Properties predicted by machine learning for possibly hypothetical materials (not simulated directly):

an ML model of the study of adsorption in HSE06 (starting from r2SCAN's structures) run on TiMn2Be4(001) surface [I4/mmm, #139] finished: Ead of H using HSE06 = -0.8 eV
ML-RPBE run on Rb2NaMnO4(20-1) surface [P21/m, #11] finished: DFT-RPBE adsorption energy E_ads of H = -0.4 eV